Machine-learning estimates, not calculations

Within surrogate DFT-HSE06, vacancy-assisted diffusion of substitutional S on C sites in diamond-cubic C (q = -2) is found to have a migration barrier of 7.51 eV.
Ruᵢ migration in 3C-SiC (q = 0) was studied in surrogate DFT-r2SCAN, where its migration barrier equals 2.28 eV.
Within ML-predicted DFT-r2SCAN, Mn migration by the vacancy mechanism in MgO (space group Fm-3m) (rock-salt, on Mg's site, paired with a vacancy of Mg, charge -1) is found to have a migration barrier of 2.38 eV.
Within estimated DFT-r2SCAN, vacancy-assisted diffusion of substitutional As on O sites in monoclinic HfO₂ (q = +1) is found to have a migration barrier of 2.83 eV.
Moᵢ migration in wurtzite AlN (q = 0) was studied in ML-DFT-r2SCAN, where its migration barrier equals 2.19 eV.
Within surrogate DFT-HSE06, Tiᵢ migration in zinc-blende ZnS (q = +2) is found to have a migration barrier of 1.28 eV.
Au migration by the interstitial mechanism in La2O3 (space group P-3m1) (hexagonal, charge +3) was studied in ML-DFT-r2SCAN, where its migration barrier equals 1.44 eV.
Niᵢ migration in corundum Al₂O₃ (q = +1) was studied in ML-estimated DFT-r2SCAN, where its migration barrier equals 1.96 eV.
Pdᵢ migration in hexagonal BN (q = +1) was studied in surrogate DFT-HSE06, where its migration barrier equals 0.17 eV.
Vacancy-assisted diffusion of substitutional P on Nb sites in bcc Nb was studied in ML-estimated DFT-r2SCAN, where its migration barrier equals 1.14 eV.
Within ML-DFT-HSE06, Bi migration by the interstitial mechanism in Si3N4 (space group P63/m) (β-phase, charge +1) is found to have a migration barrier of 0.2 eV.
Vacancy-assisted diffusion of substitutional N on O sites in rutile GeO₂ (q = +3) was studied in ML-DFT-r2SCAN, where its migration barrier equals 2.1 eV.